# A fitted model's guesses

Calculations on orthorhombic GaNa2O12ScSi4 (Pbca, #61) with ML-r2SCAN meta-GGA yield an electron band mass of 0.52 m₀. Calculations on rhombohedral B2CaMnO6 (R-3, #148) with ML-r2SCAN+U yield an electron band mass of 6.7 m₀.